{"compound": "Co2Mn2BaSiGe2", "space_group": "P21/m, monoclinic", "method": "ML-r2SCAN", "volume [Å³/atom]": 17.8}
{"compound": "Sc5MoGe2", "space_group": "Cc", "method": "ML-r2SCAN", "interband ε2 (1 eV)": 31.8}
{"compound": "PtPdBr6", "space_group": "C2/c, monoclinic", "method": "ML-r2SCAN+rVV10 shifted to the HSE06 gap", "efficiency of an ideal solar cell 0.5 μm thick by direct absorption [%]": 22.7}
{"compound": "CaPtMoSe6", "space_group": "P312", "method": "ML-r2SCAN", "hole density of states mass [m_e]": 2.86}